ML-r2SCAN+U predicts that SrCo2O2(AsO4)2 (C2/m) has a m_h* of 4 m_e.
ML-r2SCAN+rVV10 gives a (001) slab of C8H10ZnN2O7 (C2/c) (from the bulk band edges) an ionization energy of 6.5 eV.
ML-r2SCAN+rVV10 predicts that glassy magnesium tungsten oxynitride (Mg0.96W0.04O0.485N0.397) (remark: a learned potential made the glass) has a mass density (ρ) of 3.1 g/cm^3.
ML-r2SCAN+rVV10 with HSE06 band edges gives fluorine on the tellurium site (FTe) in Mg3TeSe2 (Cc) (remark: further charges may be stable) an acceptor level (0/-) above E_v of 2.7 eV.